Approximate values: calculated results with some random noise added.

For the partitioning energy (bulk Si0.75Ge0.25 minus bulk Si) of carbon occupying Ge or Si lattice sites at the interface of Si0.75Ge0.25 on (001)-oriented silicon (1.69×10¹⁴/cm²) (remark: the alloy is an ordered stand-in), approximate HSE yields about -0.01 eV.
For the impurity transfer energy from bulk InP to bulk In0.5Ga0.5As of Mn replacing Ga or In at the interface of In0.5Ga0.5As grown on InP(001) (1.43×10¹⁴/cm²), approximate HSE yields about -0.20 eV.
With approximate HSE, the impurity transfer energy from bulk GaAs to bulk In0.5Ga0.5P for Al replacing Ga or In at the interface of In0.5Ga0.5P grown on GaAs(001) (1.56×10¹⁴/cm²) is -0.1 eV.
Method: approximate r²SCAN; property: partitioning energy (bulk Si0.75Ge0.25 minus bulk Si); structure: sulfur occupying Ge or Si lattice sites at the interface of Si0.75Ge0.25 on (110)-oriented silicon (1.19×10¹⁴/cm²) (remark: the alloy is an ordered stand-in); value: about 0.00 eV.
The approximate HSE data give the impurity transfer energy from bulk GaN to bulk In0.25Ga0.75N for In0.25Ga0.75N on GaN(0001) with H incorporated interstitially at the interface (2.85×10¹⁴/cm²) as about -0.5 eV.
For reference, the approximate HSE impurity transfer energy from bulk GaAs to bulk In0.5Ga0.5P for Fe replacing Ga or In at the interface of In0.5Ga0.5P grown on GaAs(001) (1.56×10¹⁴/cm²) is -0.2 eV.
With exchange and correlation described by approximate HSE, the transfer energy from bulk Si to bulk Ge for Sn in place of Ge or Si at the interface of Ge on Si(001) (1.69×10¹⁴ per cm²) is 0.0 eV.
The approximate HSE result for the partitioning energy (bulk Si0.5Ge0.5 minus bulk Si) of indium occupying Ge or Si lattice sites at the interface of Si0.5Ge0.5 on (111)-oriented silicon (1.95×10¹⁴/cm²) (remark: the alloy is an ordered stand-in) is about -0.41 eV.
Approximate r²SCAN partitioning energy (bulk Si0.5Ge0.5 minus bulk Ge) for the Si0.5Ge0.5/Ge(001) heterojunction with an interfacial Ge or Si atom replaced by In (1.55×10¹⁴/cm²) (remark: the alloy is an ordered stand-in): 0.3 eV.
